Machine-learning estimates for known or invented materials.

With ML-r2SCAN meta-GGA, we obtain for CuZn₂GaSe₄ in P4̄2m (at 300 K) a v_median of heat-carrying phonons of 2.29 km/s.
Calculations on AlRhF6 in R-3 (at 300 K) with ML-r2SCAN meta-GGA yield a v_median of heat-carrying phonons of 3.86 km/s.